Compound & Method & Remark & Threshold shift [V] \\
\hline
a-SiO$_{2}$/(Ta,Y)O$_{x}$/a-HfO$_{2}$ (interlayer with Ta:Y = 50:50 and 3.6×10¹⁴ cations cm⁻²) & ML-DFT (r2SCAN) & a learned potential made the glass; this method failed a lab check; the HfO2 is largely crystalline & -0.194 \\
(Na,Rb)O$_{x}$-inserted amorphous SiO$_{2}$/HfO$_{2}$ (inserted cations: 75% Na, 25% Rb) & ML-DFT (r2SCAN) & a learned potential made the glass; this method failed a lab check; the HfO2 is largely crystalline & -1.846 \\
(Mo,Ba)O$_{x}$-inserted amorphous SiO$_{2}$/HfO$_{2}$ (inserted cations: 75% Mo, 25% Ba) & ML-DFT (r2SCAN) & a learned potential made the glass; this method failed a lab check; the HfO2 is largely crystalline & -0.675 \\
(Be,Ce)O$_{x}$-inserted amorphous SiO$_{2}$/HfO$_{2}$ (inserted cations: 50% Be, 50% Ce) & ML-DFT (r2SCAN) & a learned potential made the glass; this method failed a lab check; the HfO2 is largely crystalline & -0.318 \\
(Be,Mo)O$_{x}$-inserted amorphous SiO$_{2}$/HfO$_{2}$ (inserted cations: 50% Be, 50% Mo) & ML-DFT (r2SCAN) & a learned potential made the glass; this method failed a lab check; the HfO2 is largely crystalline & -0.020 \\
(La,Zr)O$_{x}$-inserted amorphous SiO$_{2}$/HfO$_{2}$ (inserted cations: 75% La, 25% Zr) & ML-DFT (r2SCAN) & a learned potential made the glass; this method failed a lab check; the HfO2 is largely crystalline & -0.522 \\
amorphous SiO2/HfO2 with an oxide layer of 50% Ba and 50% Tl & ML-DFT (r2SCAN) & a learned potential made the glass; this method failed a lab check; the HfO2 is largely crystalline & -1.284 \\
(Mo,Mg)O$_{x}$-inserted amorphous SiO$_{2}$/HfO$_{2}$ (inserted cations: 50% Mo, 50% Mg) & ML-DFT (r2SCAN) & a learned potential made the glass; this method failed a lab check; the HfO2 is largely crystalline & -0.240 \\